Approximate values: calculated results with some random noise added.

The complex binding energy for EF at midgap (isolated defects minus complex) obtained with approximate HSE06 hybrid DFT for N incorporated on the O sublattice next to Zn incorporated on the Cu sublattice in cuprous oxide (Cu₂O) (Pn3̄m, cubic) is about 0.97 eV.
The predicted barrier height ΦBp for the NiSi/Si (001) interface, with Ba segregation (remark: this method failed its lab check), using approximate r2SCAN with HSE06 band edges, is 0.65 eV.
In the case of O incorporated on the N sublattice next to O incorporated on the N sublattice in beta-silicon nitride (remark: the host may rearrange around O_N–O_N(-2)), the (0/2-) transition level above the valence band from approximate PBE0 is about 4.24 eV.
For a system consisting of Mo3Si on ZnO(000-1) (remark: this method failed its lab check), the approximate r2SCAN with HSE06 band edges barrier height ΦBp is about 2.99 eV.
For Au hopping between interstitial positions in anatase titanium dioxide (q=+1), the approximate r2SCAN meta-GGA 3D migration barrier is about 0.77 eV.
In the case of the interface of In₀.₃₁₂₅Al₀.₆₈₇₅P with Al₀.₁₈₇₅Ga₀.₈₁₂₅P, pseudomorphic on AlP(001), the barrier height for holes going from the first layer to the second layer from approximate HSE06 + spin-orbit coupling is -0.1 eV.
The value we adopt for the approximate r2SCAN+rVV10 with HSE06 band edges barrier height ΦBp of monolayer PtTe₂/Sn (100) (remark: this method failed a lab check: a barrier's change between two contacts, against spectra) is -0.04 eV.
For Bi substituting for Ge or Si at the Ge/Si(001) heterointerface (sheet concentration of 1.69×10¹⁴ atoms/cm²), the solute energy difference (germanium interior minus silicon interior) at the approximate HSE06 hybrid DFT level of theory is about 0.2 eV.
